Estimates for ideal, clean interfaces

Formula, Method, Remark, Work of separation [J m⁻²]
YNi₂(100) (Fd3̄m)/TaAs₂(201̄) (C2/m), ML-estimated r2SCAN+rVV10, -, 2.9
Cu₂CdGeTe₄(110) (I4̄2m)/Ca₂AsI(101̄4) (R3̄m), ML-estimated r2SCAN+rVV10, -, 0.7
TeO₃(112̄0) (R3̄c)/Cu₂ZnGeS₄(001) (I4̄2m), ML-estimated r2SCAN+rVV10, -, 1
TaMoN(001) (P4/nmm)/NdMg₂(100) (Fd3̄m), ML-estimated r2SCAN+rVV10, -, 1.9
TbZn(110) (Pm3̄m)/Sr₃V₂O₈(0001) (R3̄m), ML-estimated r2SCAN+rVV10, this method failed a lab check: work of separation, 1.2
Co(101̄0) (P6₃/mmc)/OsP₂(010) (Pnnm), ML-estimated r2SCAN+rVV10, this method failed a lab check: work of separation, 3.4
C2/m Nb6C5(11-1) on P-6m2 TaN(10-10), ML-estimated r2SCAN+rVV10, -, 2.5
CdSiAs₂(110) (I4̄2d)/RbDyO₂(101̄1) (R3̄m), ML-estimated r2SCAN+rVV10, -, 0.9